CrFeAgI3Br3 (P21/c) | ML-r²SCAN shifted to the HSE06 gap with spin–orbit coupling | double refraction at long wavelengths 0.120
Ru$_2$PtN$_{10}$H$_{30}$Cl$_{10}$ (C2/m) | ML-r²SCAN+rVV10 shifted to the HSE06 gap | double refraction at long wavelengths 0.092
CoReBr6 (C2/c) | ML-r²SCAN+U+rVV10 shifted to the HSE06 gap | double refraction at long wavelengths 0.138
C18H12CuN6Sn4 (P-1) | ML-r²SCAN+rVV10 shifted to the HSE06 gap | double refraction at long wavelengths 0.257